Formula  Symmetry  System  Theory  Remark  Result
pyrochlore cadmium pyrotantalate  -  interstitial H atom  an ML model of the study of a defect (r²SCAN, against HSE06's band edges, with one trapped carrier's self-interaction removed)  further charges may be stable  E_f(defect) at EF = (EV + EC)/2 for the most favorable chemical potentials -0.26 eV
WTiSe₂S₂  P6̄m2  W-on-Ti antisite, at the allowed chemical potentials that minimize its formation energy  ML-r²SCAN+rVV10 with HSE06 band edges  further charges may be stable  midgap formation energy 0.70 eV
ThHf₂O₆  C2/m  Th-on-Hf antisite, at the allowed chemical potentials that minimize its formation energy  ML-r²SCAN with HSE06 band edges  further charges may be stable  midgap formation energy 0.93 eV
Ca₃Y₃TlAg₂Te₉  P1̄  substitutional Al impurity at the Te site, at the allowed chemical potentials that minimize its formation energy  ML-r²SCAN+rVV10 with HSE06 band edges  further charges may be stable  midgap formation energy 3.99 eV
Pb(CO₃)₂  R3̄  interstitial Ni atom  an ML model of the study of a defect (r²SCAN+rVV10, against HSE06's band edges)  further charges may be stable  E_f(defect) at EF = (EV + EC)/2 for the most favorable chemical potentials 0.11 eV
LiInS2  Pna21  interstitial Br  an ML model of the study of a defect (r²SCAN, against HSE06's band edges)  further charges may be stable  E_f(defect) at EF = (EV + EC)/2 for the most favorable chemical potentials 2.38 eV
Be₂Sn₂As₃P  C2  Sn-on-Be antisite, at the allowed chemical potentials that minimize its formation energy  ML-r²SCAN with HSE06 band edges  further charges may be stable  midgap formation energy 1.22 eV
Mg2SiO4  Imma  Br on O's site  an ML model of the study of a defect (r²SCAN, against HSE06's band edges)  further charges may be stable  E_f(defect) at EF = (EV + EC)/2 for the most favorable chemical potentials 3.41 eV
Cu3PS4  Pmn21  Se on S's site, in the growth that favours it most  ML-r²SCAN with HSE06 band edges  further charges may be stable  midgap formation energy 0.06 eV
La6TeO12  R-3  Te vacancy, in the growth that favours it most  ML-r²SCAN with HSE06 band edges  further charges may be stable  midgap formation energy 6.81 eV
CsScNpS₅  Cmcm  Cs monovacancy, at the allowed chemical potentials that minimize its formation energy  ML-r²SCAN+rVV10 with HSE06 band edges  further charges may be stable  midgap formation energy 0.63 eV
rhodium(III) oxide (Rh₂O₃)  P2₁/c  interstitial Rh, at the allowed chemical potentials that minimize its formation energy  ML-r²SCAN with HSE06 band edges  further charges may be stable  midgap formation energy 5.78 eV
Tl₃NbO₄  Pmn2₁  substitutional N impurity at the O site  an ML model of the study of a defect (r²SCAN, against HSE06's band edges)  further charges may be stable  E_f(defect) at EF = (EV + EC)/2 for the most favorable chemical potentials 2.99 eV
barium germanate (BaGeO₃)  P2₁2₁2₁  substitutional La impurity at the Ba site, at the allowed chemical potentials that minimize its formation energy  ML-r²SCAN with HSE06 band edges  further charges may be stable  midgap formation energy -0.53 eV
LiAc₄CuO₈  Cmmm  interstitial O, at the allowed chemical potentials that minimize its formation energy  ML-r²SCAN with HSE06 band edges  further charges may be stable  midgap formation energy 1.48 eV
zinc thioaluminate (ZnAl₂S₄)  I4̄  Zn-on-Al antisite, at the allowed chemical potentials that minimize its formation energy  ML-r²SCAN+rVV10 with HSE06 band edges  further charges may be stable  midgap formation energy 0.24 eV